These calculated values have been blurred a little, so none is exact.

For the interface segregation energy with respect to a bulk-like site in Al0.25Ga0.75N for Be in place of Al or Ga at the interface of Al0.25Ga0.75N on GaN(0001) (2.85×10¹⁴ per cm²), the approximate DFT (r2SCAN) value is about 0.0 eV.
Going by approximate DFT (r2SCAN), the energy barrier for three-dimensional migration for Te migration by the vacancy mechanism in GaAs (F-43m, zinc-blende, on As's site, paired with a vacancy of As, charge -2) should be about 3.3 eV.
In the case of the Ca_Hf-Ti_Hf complex in baddeleyite-type HfO2 (remark: the host may rearrange around Ca_Hf–Ti_Hf(0); the host may rearrange around Ca_Hf(0)), the E_bind (Ca_Hf× + Ti_Hf× → (Ca_Hf-Ti_Hf)×, isolated defects minus complex) from approximate hybrid DFT (HSE06) is about 0.14 eV.
Approximate DFT (r2SCAN) energy barrier for three-dimensional migration for W migration by the interstitial mechanism in BAs (F-43m, zinc-blende, charge 0) (remark: In r2SCAN the search met a form with two or more host atoms on other elements' sites, 2.8 eV under the path's top): 3.29 eV.
When the second configuration of a (10-13) grain boundary in ruthenium with a solute S atom occupying the compressed lattice site is treated with approximate r2SCAN (VASP, on a learned potential's structure, coarse mesh), the segregation energy normalised per defect is -2.21 eV.
Density functional theory with approximate DFT (r2SCAN) puts the energy barrier for three-dimensional migration for interstitial ruthenium (Ru_i) diffusion in GaSb (q=0, unpaired electrons: 2) (remark: The search reached its limit of time before it had tried every likely hop, so a lower path is likelier than usual) at 0.39 eV.
Within the approximate DFT (r2SCAN) approximation, the ΔE relative to the closest pair (lowest found, q = +2, d = 5.35 Å) for the Ge_Y-Ge_Y complex in cubic Y2O3 takes the value 0.5 eV.
In this work, the E_bind (neutral defects, isolated defects minus complex) for the Al_Y-Al_Y complex in cubic Y2O3 at the approximate hybrid DFT (HSE06) level is about -0.17 eV.
